Estimates, from a fitted model

# ML-estimated forbidden gap [eV]; ML-estimated thermal conductivity [W/(m K)]; ML-estimated average atomic volume [Å³/atom]
Hf0.8Zr0.2P2S7, 2.27 1.7 25.1
InBa3Ge2Se4Br9, 2.56 0.42 32.5
Cd4As2H3, 1.13 1.6 17.91
Zn0.04Cd0.96S, 2.46 8 24.8
BiOBr0.3I0.7 [P4/nmm, no. 129], 1.80 0.9 23.4
ZnS0.94Se0.06, 3.47 10 20.0
Os2ScNaO6, 0.06 4.1 11.18
Cu3Zr5K3Te2S9, 1.00 1.2 22.7
InAs0.63P0.37 [F-43m, no. 216], 0.71 17 26.9
ZnK2Ge3Se8 [P212121, no. 19], 2.28 0.8 28.1
FeBr3O9, 2.47 2.5 14.77
Cd0.01Ga0.99P0.99Se0.01, 2.28 41 20.4
Cd0.1Zn0.9S, 3.39 6.6 20.3
In0.71Co3Sn1.29S2 [R-3m, no. 166], 0.29 2.5 15.75
BaO3, 3.66 1.6 15.58
MgO11Sb2V2 [R-3m, no. 166], 2.57 4.1 13.18
KHg2N, 1.07 2.3 24.0
InBa3P3S9, 2.90 0.77 26.0
Lu4Ge3S6O6, 3.34 2.5 17.68
CuVNa2S4 [Fddd, no. 70], 1.73 1.6 22.0
LaSc(FeO3)2, 2.01 4.5 11.50
AgIn0.95Ga0.05O2, 2.55 5.7 14.46
CdSiAg2Te4 [I-42m], 1.35 0.63 30.3
Sn2Hf3Sr9Se19, 1.72 0.59 27.5
Ga0.995Si0.005S, 2.57 10 21.6
Nd10S14O, 2.68 1.4 22.9
La(RbS)3, 3.30 0.9 33.6
Bi4CdIn2Se10, 0.86 0.58 27.2
Pb0.73Sn0.27Te, 0.11 1.8 32.8
Al0.4In0.6As, 1.32 5.9 25.5
Sr2MgGe0.8Si1.2O7, 6.03 2.0 13.92
OsAgBa2O6, 0.62 1.3 14.78